Fm-3m BaF2(111) on P-6m2 WC(10-11), fit 3 / ML-r2SCAN+rVV10 (remark: this method failed a lab check) / work of separation W_sep 1.19 J/m2
I4/mcm KInTe2(100)/Fm-3m MnO(100) interface / ML-r2SCAN+rVV10 (remark: this method failed a lab check) / work of separation W_sep 0.34 J/m2
BaAgNa3 (I4mm) / ML-r2SCAN / predicted band-gap energy 0.00 eV
lithium lead lanthanum oxide (LiPb2La5O10) (P2_1/m, no. 11) / ML-HSE06 / predicted band-gap energy 3.16 eV
melt-quenched amorphous 54.4Y2O3·21.1Sc2O3·19.3ZrO2·5.3HfO2 / ML-r2SCAN with HSE06's shift (remark: a learned potential made the glass; this method failed a lab check) / predicted optical gap E_opt from Tauc extrapolation 5.33 eV
NH4HS2O7 (P3m1, no. 156) / ML-r2SCAN / ε∞ (r2SCAN) 2.29
Pu6ZrO12 (P321) / ML-r2SCAN / shear modulus 58 GPa
Ag2InGaPo4 (I-42m, no. 121) / ML-r2SCAN+rVV10 (remark: without LO-TO splitting) / ω_max(Γ) 184 cm⁻¹